Machine-learning estimates, not calculations

- I41md NbP(103) on I4/mmm WSi2(001): surrogate r2SCAN+rVV10 work of separation W_sep 2.6 J m-2